Properties predicted by machine learning for real and hypothetical materials (not first-principles results):

With ML-r²SCAN, we obtain for SiBAlLaOx glass (Si:B:Al:La = 58:24:15:3) (remark: a learned potential made the glass) a static dielectric constant ε0 of 4.56.
With ML-r²SCAN, we obtain for Ni–Si–C glass (27 at.% Ni, 35 at.% Si and 38 at.% C, density 2.136 g/cm³) (remark: a learned potential made the glass) a static dielectric constant ε0 of 14.1.
With ML-r²SCAN, we obtain for TeTiLaOx glass (Te:Ti:La = 68:17:15) (remark: a learned potential made the glass) a static dielectric constant ε0 of 21.6.
With ML-r²SCAN, we obtain for SiTiBOx glass (Si:Ti:B = 39:31:30) (remark: a learned potential made the glass) a static dielectric constant ε0 of 6.64.
Calculations on SiAlLaNaOx glass (Si:Al:La:Na = 66:16:10:8) with ML-r²SCAN (remark: a learned potential made the glass) yield a static dielectric constant ε0 of 6.37.
With ML-r²SCAN, we obtain for WSiOx glass (W:Si = 68:32) (remark: a learned potential made the glass) a static dielectric constant ε0 of 8.0.
With ML-r²SCAN, we obtain for HfLaAlZrOx glass (Hf:La:Al:Zr = 46:27:21:6) (remark: a learned potential made the glass) a static dielectric constant ε0 of 19.2.
With ML-r²SCAN, we obtain for amorphous Si51Al34Te15 oxynitride with 41% N (remark: a learned potential made the glass) a static dielectric constant ε0 of 8.7.
Calculations on TaLaTiOx glass (Ta:La:Ti = 49:43:8) with ML-r²SCAN (remark: a learned potential made the glass) yield a static dielectric constant ε0 of 21.2.
With ML-r²SCAN, we obtain for In–Sb–Te–Se glass (29 at.% In, 47 at.% Sb, 9 at.% Te and 15 at.% Se) (remark: a learned potential made the glass) a static dielectric constant ε0 of 36.1.
Calculations on boron indium oxide glass (B0.58In0.42O1.5) with ML-r²SCAN (remark: a learned potential made the glass) yield a static dielectric constant ε0 of 9.2.
Calculations on Bi-Si-Al-O-N glass (cation ratio Bi:Si:Al = 38:35:27, N/(N+O) = 0.05) with ML-r²SCAN (remark: a learned potential made the glass) yield a static dielectric constant ε0 of 11.9.
Calculations on Ta–Se–S glass (23 at.% Ta, 71 at.% Se and 6 at.% S) with ML-r²SCAN (remark: a learned potential made the glass) yield a static dielectric constant ε0 of 13.9.
With ML-r²SCAN, we obtain for WZrOx glass (W:Zr = 56:44) (remark: a learned potential made the glass) a static dielectric constant ε0 of 13.6.
Calculations on SiTiMgOx glass (Si:Ti:Mg = 55:36:9) with ML-r²SCAN (remark: a learned potential made the glass) yield a static dielectric constant ε0 of 8.3.
Calculations on HfBScOx glass (Hf:B:Sc = 64:24:12) with ML-r²SCAN (remark: a learned potential made the glass) yield a static dielectric constant ε0 of 15.6.
With ML-r²SCAN, we obtain for amorphous Si58B22P20 oxide (remark: a learned potential made the glass) a static dielectric constant ε0 of 3.93.
With ML-r²SCAN, we obtain for LaHfZrOx glass (La:Hf:Zr = 67:31:2) (remark: a learned potential made the glass) a static dielectric constant ε0 of 24.1.
Calculations on Al-Lu-O-N glass (cation ratio Al:Lu = 72:28, N/(N+O) = 0.31) with ML-r²SCAN (remark: a learned potential made the glass) yield a static dielectric constant ε0 of 11.4.
Calculations on tantalum aluminum magnesium oxide glass (Al/(Ta+Al+Mg) = 0.13, Mg/(Ta+Al+Mg) = 0.09) with ML-r²SCAN (remark: a learned potential made the glass) yield a static dielectric constant ε0 of 16.2.
With ML-r²SCAN, we obtain for amorphous Si47La39Al14 oxynitride with 40% N (remark: a learned potential made the glass) a static dielectric constant ε0 of 15.5.
Calculations on amorphous In42Ga27Se22S9 with ML-r²SCAN (remark: a learned potential made the glass) yield a static dielectric constant ε0 of 24.3.
With ML-r²SCAN, we obtain for Hf–As–Sb–P glass (10 at.% Hf, 46 at.% As, 9 at.% Sb and 35 at.% P) (remark: a learned potential made the glass) a static dielectric constant ε0 of 20.1.
Calculations on Sb–Se glass (65 at.% Sb and 35 at.% Se) with ML-r²SCAN (remark: a learned potential made the glass) yield a static dielectric constant ε0 of 40.6.